Rough figures, taken from calculations and perturbed at random

monoclinic HfO2 (P21/c), Sr on Hf's site next to interstitial Cu
functional: approximate HSE06 hybrid DFT
Eb (Sr_{Hf} (q = -1) + Cu_{i} (q = +2) -> (Sr_{Hf}–Cu_{i}) (q = +1), positive means attraction): 0.91 eV